Wherever a method is named below, the value is a machine-learned estimate of what it would give, not a calculation or measurement. Some random noise has been added.

ML-estimated r2SCAN relaxed work of adhesion for La(111) on Al-ended Ti3AlC2(0001) (312 MAX structure) with H impurities at 1.1e15 cm⁻² between them (remark: not checked against measurements): 1.8 J/m2.
When the La(001)/A-type sesquioxide-type La2O3(0001) interface with 5.2 N atoms per square nanometre (remark: this method failed a lab check: a work of adhesion's change between two substrates) is treated with ML-estimated r2SCAN+rVV10, the impurity-modified work of separation is 1.1 J/m².
The ML-estimated r2SCAN prediction for the work of separation (relaxed, with the impurity staying on whichever surface gives the lower energy) of Sr(111) bonded to Ta2C(01-11) (anti-CdI2 structure) with 7.9e14 atoms/cm² of H in between (remark: not checked against measurements) is 1.41 J/m2.
Estimated relaxed work of adhesion for the Ru(0001)/B-ended aluminium diboride-type HfB2(0001) stack with 1.0e15 O atoms per square centimetre between the layers (remark: not checked against measurements) (ML-estimated r2SCAN): 0.9 J/m².
We report the ML-estimated r2SCAN work of separation for NiAl(110) in contact with K-ended cubic perovskite-type KMgF3(001) across an interface containing a sheet density of 2.1e14 C atoms per cm² (remark: not checked against measurements) as 0.0 J/m².
The ML-estimated r2SCAN+rVV10 number for the relaxed work of separation (cost per unit area of detaching the film, with the impurity on the more favourable face) of Co(0001) bonded to PdCoO2(01-12) (delafossite structure) with 7.3e14 H atoms per square centimetre in between (remark: this method has passed no lab check, and failed one on pairs that react) is about 1.97 J/m².
Based on ML-estimated r2SCAN+rVV10, the relaxed work of separation (impurity left on the energetically preferred surface) for Ni(001) on Al2O3(11-20) (corundum structure) with 2.8e14 Cl atoms per square centimetre where the two meet (remark: this method failed a lab check: a work of adhesion's change between two substrates) is estimated at about 0.6 J/m2.
